Properties predicted by machine learning for real and hypothetical materials:

[ML-r2SCAN] Y5CeN4 (space group P4mm): bulk modulus = 101 GPa
[ML-r2SCAN] Fe3Ni on amorphous ZrO2 (remark: a learned potential made the glass): unrelaxed work of separation = 2.13 J/m^2